Estimated by a model fitted to DFT

ML-r2SCAN+rVV10 run on Au(100) (Fm-3m)/LaSn3(100) (Pm-3m) finished: work per unit area to separate the interface into two free surfaces = 2.29 J/m2
ML-r2SCAN+rVV10 run on RuSb2(110) (Pnnm)/KCuO2(010) (Cmcm) finished: work per unit area to separate the interface into two free surfaces = 0.38 J/m2